ML-DFT (PBEsol) predicts that PbMn$_{6}$Ca$_{7}$F$_{42}$ (R$\bar{3}$) has a density of 3.5 g/cm³.